# Learned estimates of DFT results

At the ML-r2SCAN level, NiCuH [Pm] shows an absolute spin polarisation at the Fermi level of 3.5 %.